Estimated by a model fitted to DFT

Compound & Symmetry & System & Method & Result \\
\hline
zinc-blende ZnSe & F-43m & Cd on Zn's site next to Nb on Zn's site & ML-HSE06 & complex binding energy (Fermi level at the conduction band minimum, positive if bound) 0.04 eV \\
4H-SiC & - & Ga_C–Lu_C center & estimated HSE06 & complex binding energy (Ga_C[−] + Lu_C[−] → (Ga_C–Lu_C)[2−], positive if bound) -0.21 eV \\
zinc-blende GaAs & F-43m & Cu_Ga–K_Ga center & ML-estimated HSE06 & complex binding energy (Cu_Ga[0] + K_Ga[0] → (Cu_Ga–K_Ga)[0], positive if bound) 0.66 eV \\
cubic Y2O3 & Ia-3 & V_O–K_i center & estimated HSE06 & complex binding energy (V_O[−] + K_i[+] → (V_O–K_i)[0], positive if bound) 0.99 eV \\
MgO & Fm-3m & Ga on Mg's site next to interstitial C & ML-HSE06 & complex binding energy (Ga_Mg[0] + C_i[2−] → (Ga_Mg–C_i)[2−], positive if bound) 1.67 eV \\
diamond cubic Si & - & Cr_i–N_i center & estimated HSE06 & complex binding energy (Cr_i[+] + N_i[0] → (Cr_i–N_i)[+], positive if bound) 1.46 eV \\
anatase TiO2 & I41/amd & Al_Ti–Fe_Ti center & ML-estimated HSE06 & complex binding energy (neutral pair from neutral constituents, positive if bound) 0.63 eV \\
HfZrO4 & Pc & Fe on Zr's site next to Sb on Zr's site, an ordered alloy & estimated HSE06 & complex binding energy (neutral pair from neutral constituents, positive if bound) 3.38 eV \\
cubic BN & F-43m & Be_B–K_i center & ML-predicted HSE06 & complex binding energy (Fermi level in the middle of the gap, positive if bound) 1.13 eV \\
2H-WSe2 & - & Ta_W–Ni_i center & ML-predicted HSE06 & complex binding energy (Ta_W[−] + Ni_i[+] → (Ta_W–Ni_i)[0], positive if bound) 0.49 eV \\
monoclinic Ga2O3 & - & F_i–Ga_i center & surrogate HSE06 & complex binding energy (Fermi level in the middle of the gap, positive if bound) 1.74 eV \\
cubic C & Fd-3m & Ag_C–H_i center & ML-estimated HSE06 & complex binding energy (Ag_C[−] + H_i[0] → (Ag_C–H_i)[−], positive if bound) 3.47 eV \\
ferroelectric orthorhombic HfO2 & - & Sn_Hf–Ti_Hf center & ML-predicted HSE06 & complex binding energy (Sn_Hf[0] + Ti_Hf[0] → (Sn_Hf–Ti_Hf)[0], positive if bound) 0.11 eV \\
cubic BAs & F-43m & Y on B's site next to Zr on B's site & estimated HSE06 & complex binding energy (Y_B[0] + Zr_B[+] → (Y_B–Zr_B)[+], positive if bound) 0.17 eV \\
ceria (CeO2) & Fm-3m & Al on Ce's site next to B on Ce's site & surrogate HSE06 & complex binding energy (Al_Ce[−] + B_Ce[2−] → (Al_Ce–B_Ce)[3−], positive if bound) 0.27 eV \\
wurtzite GaN & - & C_Ga–La_Ga center & ML-estimated HSE06 & complex binding energy (C_Ga[+] + La_Ga[0] + e⁻ → (C_Ga–La_Ga)[0], positive if bound) 1.04 eV \\
α-Al2O3 & R-3c & Si substituting for Al complexed with vanadium in an interstitial position & surrogate HSE06 & complex binding energy (Si_Al[2−] + vanadium_i[−] → (Si_Al–vanadium_i)[3−], positive if bound) 2.26 eV \\
2H-WS2 & - & Mo_W–Cu_i center & ML-predicted HSE06 & complex binding energy (Fermi level at the conduction band minimum, positive if bound) 0.01 eV \\
bixbyite In2O3 & - & F_O–P_In center & ML-HSE06 & complex binding energy (F_O[+] + P_In[2+] → (F_O–P_In)[3+], positive if bound) -0.06 eV \\
m-ZrO2 & - & Hf_Zr–Li_i center & ML-predicted HSE06 & complex binding energy (Hf_Zr[0] + Li_i[+] → (Hf_Zr–Li_i)[+], positive if bound) 0.01 eV \\
2H-MoS2 & P63/mmc & Al_Mo–Ta_Mo center & estimated HSE06 & complex binding energy (Al_Mo[2−] + Ta_Mo[−] → (Al_Mo–Ta_Mo)[3−], positive if bound) -0.86 eV \\
w-AlN & - & Be_i–Li_i center & estimated HSE06 & complex binding energy (Be_i[0] + Li_i[−] → (Be_i–Li_i)[−], positive if bound) 0.8 eV \\
rutile GeO2 & P42/mnm & Sb_Ge–Zn_Ge center & ML-HSE06 & complex binding energy (Sb_Ge[+] + Zn_Ge[−] → (Sb_Ge–Zn_Ge)[0], positive if bound) 0.65 eV \\
zircon-type HfSiO4 & - & C_Si–Si_i center & ML-HSE06 & complex binding energy (neutral pair from neutral constituents, positive if bound) 3.59 eV \\